Machine-learning estimates, not calculations

YGa2(0001) on Al(100); ML-r2SCAN+rVV10; work of interfacial separation 2.39 J/m2
K2PtS2(001) on BaAgSb(0001); ML-r2SCAN+rVV10; work of interfacial separation 0.92 J/m2
TiAl(101) on Co-ended CoSi(111) (FeSi structure); ML-r2SCAN+rVV10 (remark: this method has passed no lab check, and failed one on pairs that react); work of separation (WoS) 3.53 J/m2
CoSi2(111) on Nb3B2(110); ML-r2SCAN+rVV10; work of interfacial separation 4.05 J/m2